Properties predicted by machine learning for known or invented materials

Formula, Symmetry, Theory, Estimated E_g [eV]
Ag1 Cs3 Cu2 S1 Te2, No. 63, ML-HSE06, 2.46
Ag1 Cl4 K2, No. 14, ML-HSE06, 1.81
Hf1 K4 O8 Sn3, No. 14, ML-HSE06, 2.97
Mg4TiN4, P-1, ML-HSE06, 2.89
Br6 Na1 Tl2 Y1, No. 14, ML-HSE06, 4.71
C16H10FNOS, P-1, ML-HSE06, 3.17
Ir2 Ta1 W1, No. 123, ML-HSE06, 0.00
B2 Mg1 S4, No. 121, ML-HSE06, 3.11
B2 Ba3 Ge4 O14, No. 150, ML-HSE06, 5.34
MgGa2Nb4O10, Pnnm, ML-HSE06, 1.93
Sr2ZrRuC2O10, P1, ML-HSE06, 2.51
CsAmTe2, R-3m, ML-HSE06, 0.05